Estimates, from a fitted model

For each compound: ML-estimated bulk modulus [GPa]; ML-estimated heat of formation [eV per atom]; ML-estimated θ_D [kelvins]; ML-estimated volume per atom [Å³]
Fe2BMo (#63) 250, -0.23, 545, 10.5
SeAg2W2S10 24, -0.34, 185, 22
Sr4MnGeC2 43, -0.27, 239, 26
Ca5In2F16 79, -3.72, 413, 13.0
LiZn2CdF7 78, -2.66, 356, 11.8
Rb0.99Cs0.01ReSO3 19, -1.62, 183, 21
YOs4As12 150, -0.40, 359, 18.0
YbMg3As3 56, -0.96, 298, 23